Crystal, Theory, Remark, Result
"In0.1875Ga0.8125As0.625P0.375/In0.6875Al0.1875Ga0.125P heterostructure, (110) orientation, at the in-plane lattice constant of InP", ML-HSE06+SOC, this method failed a lab check, conduction band step from In0.1875Ga0.8125As0.625P0.375 to In0.6875Al0.1875Ga0.125P 0.36 eV
"Al0.125Ga0.875As/ZnSe heterostructure, (110) orientation, at the in-plane lattice constant of Ge", ML-HSE06+SOC, this method failed a lab check, conduction band step from Al0.125Ga0.875As to ZnSe -0.04 eV
"InP0.6875Sb0.3125/In0.5625Al0.4375As0.5625Sb0.4375 heterostructure, (001) orientation, at the in-plane lattice constant of InAs", ML-HSE06+SOC, this method failed a lab check, conduction band step from InP0.6875Sb0.3125 to In0.5625Al0.4375As0.5625Sb0.4375 0.36 eV
"Zn0.375Cd0.625Se/In0.5625Ga0.4375As0.3125P0.6875 heterostructure, (001) orientation, at the in-plane lattice constant of In0.375Ga0.625As", ML-HSE06+SOC, this method failed a lab check, conduction band step from Zn0.375Cd0.625Se to In0.5625Ga0.4375As0.3125P0.6875 0.20 eV
"GaAs0.875P0.125/In0.0625Al0.9375As0.0625P0.9375 heterostructure, (001) orientation, at the in-plane lattice constant of GaAs", ML-HSE06+SOC, this method failed a lab check, conduction band step from GaAs0.875P0.125 to In0.0625Al0.9375As0.0625P0.9375 -0.31 eV
"In0.5Ga0.5As0.5P0.5/Hg0.25Cd0.125Mg0.625S heterostructure, (110) orientation, at the in-plane lattice constant of Ge", ML-HSE06+SOC, this method failed a lab check, conduction band step from In0.5Ga0.5As0.5P0.5 to Hg0.25Cd0.125Mg0.625S -0.22 eV
"Al0.375Ga0.625N/In0.25Al0.75N heterostructure, (0001) orientation, at the in-plane lattice constant of In0.25Ga0.75N", ML-HSE06+SOC, this method failed a lab check, conduction band step from Al0.375Ga0.625N to In0.25Al0.75N -0.18 eV
"Zn0.25Cd0.75Se/In0.25Ga0.75Sb heterostructure, (001) orientation, at the in-plane lattice constant of AlAs0.3125Sb0.6875", ML-HSE06+SOC, this method failed a lab check, conduction band step from Zn0.25Cd0.75Se to In0.25Ga0.75Sb 0.53 eV
"In0.375Ga0.625As0.6875Sb0.3125/In0.5625Al0.375Ga0.0625Sb heterostructure, (001) orientation, at the in-plane lattice constant of In0.5625Ga0.4375Sb", ML-HSE06+SOC, this method failed a lab check, conduction band step from In0.375Ga0.625As0.6875Sb0.3125 to In0.5625Al0.375Ga0.0625Sb 1.00 eV
"ZnS0.4375Se0.5625/Ge heterostructure, (110) orientation, at the in-plane lattice constant of GaAs", ML-HSE06+SOC, this method failed a lab check, conduction band step from ZnS0.4375Se0.5625 to Ge -0.02 eV
AlSb/Al0.25Ga0.75As0.5Sb0.5 on InP(001), ML-HSE06+SOC, this method failed a lab check, conduction band step from AlSb to Al0.25Ga0.75As0.5Sb0.5 -0.14 eV
Si0.375Ge0.625/Si0.71875Ge0.28125 on GaAs(001), ML-HSE06+SOC, this method failed a lab check, conduction band step from Si0.375Ge0.625 to Si0.71875Ge0.28125 -0.32 eV